HfZrPtGa in F-43m; ML-r²SCAN; predicted electronic band gap: 0.00 eV
ThCoSN in P4/nmm; ML-r²SCAN; predicted electronic band gap: 0.00 eV
Ba3Ti4GeAs8 in R3m; ML-r²SCAN+rVV10; predicted electronic band gap: 0.00 eV
Ca6Co3ScO12 in C2; ML-r²SCAN+U; predicted electronic band gap: 1.66 eV
Pt3Si in Pm-3m; ML-r²SCAN; predicted electronic band gap: 0.00 eV
ordered Sn0.125Ge0.75Si0.125 in I-42m; ML-TASK; predicted electronic band gap: 0.66 eV
Sr3Sc3AlCoO10 in Cm; ML-r²SCAN+U; predicted electronic band gap: 2.97 eV
Y2Co3Cu3Pt5Au in P1; ML-r²SCAN; predicted electronic band gap: 0.00 eV
Ca3PtSb2 in Pnma; ML-r²SCAN+rVV10; predicted electronic band gap: 0.03 eV
Ca6Mg2Rh in Fm-3m; ML-r²SCAN; predicted electronic band gap: 0.00 eV
BaAu4Ge4 in C2/m; ML-r²SCAN; predicted electronic band gap: 0.00 eV
Nb2WRh9 in P3m1; ML-r²SCAN; predicted electronic band gap: 0.00 eV
Na7YSn8Te8Au8 in I-4; ML-r²SCAN+rVV10; predicted electronic band gap: 0.40 eV
K2LiCaAs2 in Amm2; ML-r²SCAN+rVV10; predicted electronic band gap: 0.19 eV
Zr4H8Cl4O2 in P-1; ML-r²SCAN+rVV10; predicted electronic band gap: 1.40 eV
Ba3Sn11 in Immm; ML-r²SCAN; predicted electronic band gap: 0.00 eV
GaTiO2 in P21/c; ML-r²SCAN+rVV10; predicted electronic band gap: 0.00 eV
C11H12ClNO3 in P4nc; ML-r²SCAN+rVV10; predicted electronic band gap: 3.33 eV
Zr5AuSb3 in P63/mcm; ML-r²SCAN; predicted electronic band gap: 0.00 eV
CuS2O7 in C2/c; ML-r²SCAN+U+rVV10; predicted electronic band gap: 2.45 eV
KFeO(CO3) in P21/c; ML-r²SCAN+U; predicted electronic band gap: 2.48 eV
BaPd4Sn12 in Im-3; ML-r²SCAN; predicted electronic band gap: 0.00 eV
Li2ZnW2O8 in P-1; ML-r²SCAN; predicted electronic band gap: 3.66 eV
HfSc5Pd6 in Cmmm; ML-r²SCAN; predicted electronic band gap: 0.00 eV